Values estimated by a neural network for possibly hypothetical materials (not first-principles results).

When Si29Se71 glass is calculated with an ML model of a learned potential, the density is 3.1 g/cm³.